Rough figures, taken from calculations and perturbed at random.

Note on PdSe2 on ZrS2: electron barrier from the lower sheet into the upper with approximate r²SCAN+rVV10 with HSE06 band edges is 1.20 eV.
In approximate r²SCAN+rVV10 with HSE06 band edges, the electron barrier from the lower sheet into the upper associated with 1L-Mo<sub>0.75</sub>W<sub>0.25</sub>S<sub>2</sub>/1L-MoTeSe is 0.1 eV.
Density functional theory with approximate r²SCAN+rVV10 with HSE06 band edges puts the electron barrier from the lower sheet into the upper for MoSSe on HfSSe at 1.31 eV.
With exchange and correlation described by approximate r²SCAN+rVV10 with HSE06 band edges, the electron barrier from the lower sheet into the upper for 1L-WSeS/1L-PdS<sub>2</sub> is -0.32 eV.
Question: For BiBrTe on TiNBr, what is the electron barrier from the lower sheet into the upper in approximate r²SCAN+rVV10 with HSE06 band edges? Answer: about 0.92 eV.
The short answer is that the approximate r²SCAN+rVV10 with HSE06 band edges electron barrier from the lower sheet into the upper for In2Se3-tet on HfS2 is about 0.7 eV.
For reference, the approximate r²SCAN+rVV10 with HSE06 band edges electron barrier from the lower sheet into the upper for 1L-WTeSe/1L-PtSe<sub>2</sub> is -0.1 eV.
At the approximate r²SCAN+rVV10 with HSE06 band edges level, the electron barrier from the lower sheet into the upper for 1L-SnS/1L-MoSSe is 0.17 eV.
